Estimates, from a fitted model

Columns: ML-estimated lattice constant c [Å]; ML-estimated energy of formation [eV/atom]; ML-estimated Debye temperature θ_D [K]
Sc2NiMn4Ge2 [I4/mmm] = 8.58 -0.53 400
rhombohedral iron titanium oxide (Fe1.74Ti0.26O3) [R-3c, rhombohedral] = 13.28 -2.0 580
tetragonal K2Cd(SiSe3)2 [P4/ncc, tetragonal] = 13.66 -0.9 180
trigonal europium strontium arsenide (EuSr2As2) [P-3m1, trigonal] = 8.92 -1.4 230
hexagonal intermetallic Zr0.95Y0.05CoGa [P63/mmc, hexagonal] = 5.31 -0.59 390
hexagonal intermetallic Gd0.92Y0.08 [P63/mmc, hexagonal] = 7.11 -0.10 180
NaRu2C3O9 [P63/mmc] = 14.89 -1.4 410
tetragonal intermetallic Cs2Pb3 [I-4m2, tetragonal] = 14.16 -0.29 96
tetragonal Ca2Mn3Sb2O2 [I4/mmm, tetragonal] = 18.52 -1.5 250
tetragonal thulium silver germanide (TmAg2Ge2) [I4/mmm, tetragonal] = 10.52 -0.37 260
GaNbRu [P63/mmc] = 6.09 -0.42 350
Au2CoGe [P63/mmc] = 6.82 0.02 180
hexagonal La3Mo(ClO2)3 [P63/m, hexagonal] = 5.84 -3.1 330
rhombohedral cobalt tribromide (CoBr3) [R-3, rhombohedral] = 14.65 -0.59 160
RuAgAs [P-62m] = 4.678 -0.12 270
hexagonal Zr0.6Nb1.4Al0.5Sn0.5C [P63/mmc, hexagonal] = 17.64 -0.67 460
tetragonal Ba3B2O5Cl2 [I4/mmm, tetragonal] = 15.81 -3.0 250
tetragonal sodium nickel fluoride (Na2NiF4) [I4/mmm, tetragonal] = 10.62 -2.7 450
tetragonal SmSi3Rh [I4mm, tetragonal] = 10.33 -0.8 390
hexagonal barium oxide (Ba3O) [P63/mcm, hexagonal] = 9.63 -1.4 98
rhombohedral SiSb0.25Bi0.75Te3 [R-3, rhombohedral] = 24.61 -0.19 170
hexagonal V2GeC0.09N0.91 [P63/mmc, hexagonal] = 12.55 -0.77 480
tetragonal europium cobalt antimonide (EuCo2Sb2) [I4/mmm, tetragonal] = 11.14 -0.53 220
rhombohedral cesium yttrium selenide (CsYSe2) [R-3m, rhombohedral] = 24.66 -2.0 220